Output of a DFT surrogate for real and hypothetical materials

Formula	Method	Remark	Density ρ [g cm⁻³]
amorphous Zn76Ga15K9 oxide	ML-r²SCAN+rVV10	a learned potential made the glass	5.2
amorphous (In2O3)0.583(Ga2O3)0.157(SnO2)0.191(TiO2)0.07	ML-r²SCAN+rVV10	a learned potential made the glass	6.5
amorphous Si53Al47 oxynitride with 16% N	ML-r²SCAN+rVV10	a learned potential made the glass	2.8
amorphous (ZnO)0.5(SiO2)0.5	ML-r²SCAN+rVV10	a learned potential made the glass	3.6
amorphous Te69Se31	ML-r²SCAN+rVV10	a learned potential made the glass	5.4
amorphous La47Al30Fe23 oxide	ML-r²SCAN+rVV10	a learned potential made the glass	5.3
amorphous Al65B22Zr13 oxynitride with 44% N	ML-r²SCAN+rVV10	a learned potential made the glass	3.3
amorphous Bi17As26Te44Se13	ML-r²SCAN+rVV10	a learned potential made the glass	5.7
amorphous Si0.51Zr0.19Al0.2B0.1O1.439N0.274	ML-r²SCAN+rVV10	a learned potential made the glass	3.1
amorphous W93Ta7	ML-DFT (r2SCAN)	a learned potential made the glass	16.6
amorphous Si50Sn37Co13 oxide	ML-r²SCAN+rVV10	a learned potential made the glass	4.0
amorphous B52Y26Co22 oxide	ML-r²SCAN+rVV10	a learned potential made the glass	3.8
amorphous (TiO2)0.621(SiO2)0.326(Al2O3)0.053	ML-r²SCAN+rVV10	a learned potential made the glass	3.2
amorphous Si68Al32 oxynitride with 76% N	ML-r²SCAN+rVV10	a learned potential made the glass	3.0
amorphous Fe71La15B6P8	ML-DFT (r2SCAN)	a learned potential made the glass	6.8
amorphous Si₁₉.₂Ca₁₁.₅Al₇.₇O₆₁.₅	ML-r²SCAN+rVV10	a learned potential made the glass	2.7